At the ML-r²SCAN level, Sr₃Hf₂ZrP₆ (C2/m, no. 12) shows a plasma frequency of 1.73 eV.

At the ML-r²SCAN level, Ta₈Mn₂In (C2/m, no. 12) shows a B_0 of 179 GPa.

According to ML-r²SCAN, the (115) surface of WFe4 (Fmmm) has a vacuum work function of 4.81 eV.

At the ML-HSE06 level, V_O in Ba₂BeTeO₆ (Fm3̄m, no. 225) (remark: further charges may be stable) shows a charge-state transition level (0/+) referenced to the VBM of 1.99 eV.

According to ML-r2SCAN+rVV10 with HSE06 band edges, P63/mmc C(0001) on R-3 ZnPtF6(01-12) (remark: this method failed a lab check) has an E_c − E_F at the interface of 0.51 eV.

At the ML-r²SCAN level, TiZn₆Pt₁₄Au (P4/mmm, no. 123) shows a plasma frequency of 4.28 eV.

At the ML-r2SCAN+rVV10 level, an orthorhombic As₂O₅(100)/tetragonal Ga₂AsP(001) [zincblende (100)] stack (remark: this method failed a lab check) shows a separation work of 1.47 J/m^2.

According to ML-r²SCAN, a-ZrO₂ covered by largely disordered BaZn (remark: a learned potential made the glass) has an ideal work of separation with unrelaxed surfaces of 2.91 J/m^2.

At the ML-r²SCAN level, Sr5ScZn15 (P-6m2) shows a plasma frequency of 3.79 eV.

At the ML-r2SCAN+rVV10 with HSE06 band edges level, the rhombohedral Bi₄Se₃(0001)/rhombohedral AgScO₂(011̄2) interface (remark: this method failed a lab check) shows an E_c − E_F at the interface of 1.83 eV.

According to ML-r²SCAN, a neutral Si vacancy in LiVRuSi (F-43m) (Si-rich) has a ΔE_f of 4.47 eV.

At the ML-HSE06 + spin-orbit coupling level, the GaP₀.₅Sb₀.₅/GaAs₀.₆₂₅P₀.₃₇₅ heterojunction, coherently strained to (001)-oriented In₀.₃₁₂₅Ga₀.₆₈₇₅As (remark: this method failed a lab check) shows a conduction-band offset (second layer minus the first layer) of -0.30 eV.